Calculated results with some random noise added

approximate DFT-r2SCAN gives hydrogen diffusing interstitially in cubic TaC (tantalum carbide) (space group Fm-3m) (rock-salt) a 3D migration barrier of 0.16 eV.
approximate DFT-r2SCAN gives Sb migration by the interstitial mechanism in ZnO (space group P63mc) (wurtzite, charge +3) (remark: In r2SCAN a form with the displaced host atom further from the guest, or the host further rearranged, lies up to 0.3 eV below the lowest compact form) a ΔEm for migration in the (0 0 1) plane of 0.83 eV.
approximate DFT-r2SCAN predicts that Al migration by the interstitial mechanism in HfSiO4 (space group I41/amd) (zircon-type, charge +3) has a migration barrier Em in the [0 0 1] direction of 0.61 eV.
approximate DFT-r2SCAN gives cobalt diffusing interstitially in rhombohedral LaAlO3 (lanthanum aluminate) (space group R-3c) (rhombohedral, 1+ charge state) (remark: At the highest saddle the closed shell isn't the lowest electronic state; If the spin changes on the way, to 2 unpaired electrons, the barrier in r2SCAN could be as low as 1.99 eV; If the spin changes on the way, to 2 unpaired electrons, the barrier in HSE06 could be as low as 1.74 eV) a migration barrier Em in the [1 2 -1] direction of 2.78 eV.
approximate DFT-r2SCAN predicts that the gallium–vacancy pair moving on the silver sublattice in cubic Ag (silver) (space group Fm-3m) (fcc) has a 3D migration barrier of 0.42 eV.
approximate DFT-r2SCAN predicts that the germanium–vacancy pair moving on the indium sublattice in cubic InP (indium phosphide) (space group F-43m) (zinc-blende, 2- charge state) has a 3D migration barrier of 2.41 eV.
approximate DFT-HSE06 gives chromium diffusing interstitially in rhombohedral Al2O3 (alumina) (space group R-3c) (corundum, 3+ charge state, unpaired electrons: 3) (remark: 1 of the search's elastic bands or relaxations gave no result, which could hide a lower path) a migration barrier Em in the [0 0 1] direction of 3.14 eV.
approximate DFT-r2SCAN predicts that the silver–vacancy pair moving on the titanium sublattice in cubic TiN (titanium nitride) (space group Fm-3m) (rock-salt) has a 3D migration barrier of 3.67 eV.
approximate DFT-HSE06 predicts that germanium diffusing interstitially in monoclinic Ga2O3 (gallium oxide) (space group C2/m) (β-phase, 2+ charge state) has a migration barrier Em in the [0 1 0] direction of 1.03 eV.
approximate DFT-r2SCAN predicts that zinc diffusing interstitially in rhombohedral YOF (yttrium oxyfluoride) (space group R-3m) (rhombohedral, neutral charge state) has a ΔEm for migration in the (0 0 1) plane of 1.59 eV.
approximate DFT-r2SCAN predicts that Zn migration by the interstitial mechanism in BN (space group P63/mmc) (hexagonal, charge 0) has a ΔEm for migration in the (0 0 1) plane of 0.63 eV.
approximate DFT-r2SCAN gives Ga migration by the interstitial mechanism in Si (space group Fd-3m) (diamond-cubic, charge +1) a 3D migration barrier of 1.27 eV.
approximate DFT-HSE06 gives the nitrogen–vacancy pair moving on the sulfur sublattice in cubic ZnS (zinc sulfide) (space group F-43m) (zinc-blende, 1- charge state) (remark: The lowest form's or the saddle's largest moves, in the smaller cell and then in HSE06, add up to over 0.8 Å, so HSE06's value is less sure) a 3D migration barrier of 3.5 eV.
approximate DFT-HSE06 gives In migration by the interstitial mechanism in SnO2 (space group P42/mnm) (rutile, charge +3) a migration barrier Em in the [0 0 1] direction of 0.29 eV.
approximate DFT-r2SCAN predicts that nitrogen diffusing interstitially in cubic CaF2 (calcium fluoride) (space group Fm-3m) (fluorite-type, 1- charge state, unpaired electrons: 2) has a 3D migration barrier of 0.5 eV.
approximate DFT-r2SCAN gives the silver–vacancy pair moving on the tungsten sublattice in cubic W (tungsten) (space group Im-3m) (bcc) a 3D migration barrier of 1.81 eV.
approximate DFT-r2SCAN gives the sulfur–vacancy pair moving on the phosphorus sublattice in cubic GaP (gallium phosphide) (space group F-43m) (zinc-blende, 2- charge state) a 3D migration barrier of 2.76 eV.
approximate DFT-r2SCAN predicts that the tungsten–vacancy pair moving on the ruthenium sublattice in hexagonal Ru (ruthenium) (space group P6_3/mmc) (hcp) has a 3D migration barrier of 2.24 eV.
approximate DFT-r2SCAN predicts that nickel diffusing interstitially in cubic ZnSe (zinc selenide) (space group F-43m) (zinc-blende, 1+ charge state, unpaired electrons: 1) (remark: The search reached its limit of time before it had tried every likely hop, so a lower path is likelier than usual) has a 3D migration barrier of 0.3 eV.
approximate DFT-r2SCAN predicts that titanium diffusing interstitially in cubic CdTe (cadmium telluride) (space group F-43m) (zinc-blende, 1+ charge state, unpaired electrons: 3) (remark: The search reached its limit of time before it had tried every likely hop, so a lower path is likelier than usual) has a 3D migration barrier of 1.26 eV.
approximate DFT-r2SCAN gives aluminum diffusing interstitially in hexagonal SiC (silicon carbide) (space group P6_3mc) (4H, 3+ charge state) a ΔEm for migration in the (0 0 1) plane of 2.16 eV.
approximate DFT-HSE06 gives carbon diffusing interstitially in cubic Y3Al5O12 (YAG) (space group Ia-3d) (garnet, 2- charge state) a 3D migration barrier of 1.16 eV.
approximate DFT-r2SCAN gives Mg migration by the interstitial mechanism in WS2 (space group P63/mmc) (bulk 2H, charge +2) a ΔEm for migration in the (0 0 1) plane of 1.11 eV.
approximate DFT-r2SCAN gives Zn migration by the interstitial mechanism in Si2N2O (space group Cmc21) (orthorhombic, charge 0) a migration barrier Em in the [0 0 1] direction of 0.08 eV.
approximate DFT-r2SCAN gives S migration by the vacancy mechanism in InGaAs2 (space group P-4m2) (ordered zinc-blende, on As's site, paired with a vacancy of As, charge +2) (remark: The search reached its limit of time before it had tried every likely hop, so a lower path is likelier than usual; The guest and the vacancy have formal charges of one sign, so they may repel, and be kept together only by the definition) a migration barrier Em in the [0 1 0] direction of 2.43 eV.
approximate DFT-r2SCAN gives Br migration by the interstitial mechanism in AlN (space group P63mc) (wurtzite, charge +1) (remark: In r2SCAN another form that isn't compact lies up to 0.2 eV below the one that the barrier counts from) a 3D migration barrier of 1.49 eV.
approximate DFT-HSE06 gives oxygen diffusing interstitially in cubic AlAs (aluminum arsenide) (space group F-43m) (zinc-blende, 2- charge state) a 3D migration barrier of 2.75 eV.
approximate DFT-r2SCAN predicts that sodium diffusing interstitially in cubic C (carbon) (space group Fd-3m) (diamond-cubic, 1+ charge state) has a 3D migration barrier of 2.67 eV.
approximate DFT-r2SCAN gives the yttrium–vacancy pair moving on the hafnium sublattice in monoclinic HfO2 (hafnium oxide) (space group P2_1/c) (monoclinic, 5- charge state) (remark: The guest and the vacancy have formal charges of one sign, so they may repel, and be kept together only by the definition) a migration barrier Em in the [0 0 1] direction of 2.46 eV.
approximate DFT-r2SCAN gives the indium–vacancy pair moving on the platinum sublattice in cubic Pt (platinum) (space group Fm-3m) (fcc) a 3D migration barrier of 1.2 eV.
approximate DFT-r2SCAN predicts that vanadium diffusing interstitially in trigonal La2O3 (lanthanum oxide) (space group P-3m1) (hexagonal, 2+ charge state, unpaired electrons: 3) (remark: The lowest form's or the saddle's largest moves, in the smaller cell and then in HSE06, add up to over 0.8 Å, so HSE06's value is less sure) has a ΔEm for migration in the (0 0 1) plane of 1.65 eV.
approximate DFT-HSE06 gives the fluorine–vacancy pair moving on the oxygen sublattice in hexagonal BeO (beryllium oxide) (space group P6_3mc) (wurtzite, 3+ charge state) (remark: The guest and the vacancy have formal charges of one sign, so they may repel, and be kept together only by the definition) a ΔEm for migration in the (0 0 1) plane of 2.44 eV.